These calculated values have been blurred a little, so none is exact

According to approximate HSE06 hybrid DFT, a complex of a B-on-N antisite defect and B-site Mg in hexagonal boron nitride has a trap level Et − Ev (0/-1) of 3.07 eV.
At the approximate HSE06 hybrid DFT level, Sc on Zr's site next to interstitial H in monoclinic ZrO2 in P21/c shows a pair binding energy (neutral defects, energy released on pairing) of 4.93 eV.
At the approximate HSE06 hybrid DFT level, a complex of Sn on a lattice site and a C interstitial in diamond (carbon) (remark: Sn_C–C_i(0) may not be converged) shows a pair binding energy (neutral defects, energy released on pairing) of 2.23 eV.
According to approximate HSE06 hybrid DFT, a complex of a C interstitial defect and a C interstitial defect in c-silicon has a pair binding energy (Cᵢ′ + Cᵢ× → (Cᵢ-Cᵢ)′, energy released on pairing) of 2.95 eV.
According to approximate HSE06 hybrid DFT, interstitial S diffusion in polar orthorhombic hafnium oxide (doubly positive) has a ΔEm ([0 0 1] direction) of 1.26 eV.
According to approximate HSE06 hybrid DFT, a complex of P-site C and P-site O in zinc-blende indium phosphide in F4̄3m has a pair binding energy (C_P′ + O_P• → (C_P-O_P)×, energy released on pairing) of 0.06 eV.
According to approximate HSE06 hybrid DFT, a complex of Ga-site B and N-site F in wurtzite gallium nitride in P6₃mc has a trap level Et − Ev (+2/0) of 2.93 eV.
At the approximate HSE06 hybrid DFT level, a complex of Si-site B and Hf-site La in tetragonal hafnium silicate in I4₁/amd shows a trap level Et − Ev (-1/-2) of 1.88 eV.
At the approximate r2SCAN meta-GGA level, Ir-vacancy-assisted migration of Ir-site Ge in fcc iridium shows a 3D migration barrier of 1.9 eV.
At the approximate HSE06 hybrid DFT level, a complex of S-site Cl and a Mo vacancy defect in 2H-molybdenum disulfide in P6₃/mmc shows a trap level Et − Ev (0/-1) of 0.27 eV.
At the approximate HSE06 hybrid DFT level, a complex of N-site S and an Al vacancy defect in wurtzite aluminum nitride in P6₃mc (remark: S_N–v_Al can rearrange into a lower defect; v_Al can rearrange into a lower defect) shows a pair binding energy (neutral defects, energy released on pairing) of 6.27 eV.
At the approximate HSE06 hybrid DFT level, a complex of Ga-site Hf and Ga-site Li in monoclinic gallium oxide shows a pair binding energy (Hf_Ga• + Li_Ga′ → (Hf_Ga-Li_Ga)×, energy released on pairing) of 0.77 eV.
At the approximate r2SCAN meta-GGA level, Pd migration by the interstitial mechanism in YOF in R-3m (rhombohedral, charge 0) shows a migration energy barrier Em parallel to the (0 0 1) plane of 1.49 eV.
According to approximate HSE06 hybrid DFT, a complex of C on a lattice site and a F interstitial defect in diamond-cubic germanium has a pair binding energy (C_Ge× + Fᵢ′ → (C_Ge-Fᵢ)′, energy released on pairing) of 0.19 eV.
At the approximate HSE06 hybrid DFT level, a complex of a C-on-Si antisite defect and a C-on-Si antisite defect in 4H-silicon carbide shows a trap level Et − Ev (+2/+1) of -0.22 eV.
According to approximate HSE06 hybrid DFT, N on O's site next to Ti on Hf's site in HfZrO4 in Pc (an ordered alloy) has a pair binding energy (Fermi energy at the conduction band edge, energy released on pairing) of -0.49 eV.
At the approximate HSE06 hybrid DFT level, Mg on Al's site next to a vacancy of Al in α-Al2O3 in R-3c (remark: Mg_Al–v_Al can rearrange into a lower defect; v_Al can rearrange into a lower defect) shows a pair binding energy (Mg_Al′ + Vac_Al′ → (Mg_Al-Vac_Al)′′, energy released on pairing) of -0.39 eV.
According to approximate HSE06 hybrid DFT, interstitial La diffusion in rutile germanium dioxide (triply positive) (remark: r2SCAN's barrier changed by -0.31 eV from the smaller supercell to the larger, so it may not be converged in the cell's size; In r2SCAN a form with the displaced host atom further from the guest, or the host further rearranged, lies up to 0.1 eV below the lowest compact form) has a 3D migration barrier of 2.22 eV.
According to approximate HSE06 hybrid DFT, a complex of O-site F and Y-site Si in bixbyite yttrium oxide has a trap depth Ec − Et (0/-1) of 0.45 eV.
According to approximate HSE06 hybrid DFT, a complex of Zn-site In and O-site S in wurtzite zinc oxide has a pair binding energy (In_Zn• + S_O× → (In_Zn-S_O)•, energy released on pairing) of -0.32 eV.
At the approximate HSE06 hybrid DFT level, interstitial As diffusion in zinc-blende gallium phosphide (singly positive) shows a 3D migration barrier of 1.05 eV.
At the approximate HSE06 hybrid DFT level, Hf on Al's site next to a vacancy of La in rhombohedral LaAlO3 in R-3c (remark: the host may rearrange around Hf_Al–v_La(+2); a lower state of Hf_Al–v_La(+2) may be missing; the host may rearrange around Hf_Al–v_La(0)) shows a trap level Et − Ev (+2/0) of 0.31 eV.
At the approximate r2SCAN meta-GGA level, Nb-vacancy-assisted migration of Nb-site W in bcc niobium shows a 3D migration barrier of 1.87 eV.
At the approximate HSE06 hybrid DFT level, a complex of Cu-site Zn and an O vacancy defect in cuprite cuprous oxide shows a trap depth Ec − Et (0/-1) of 0.16 eV.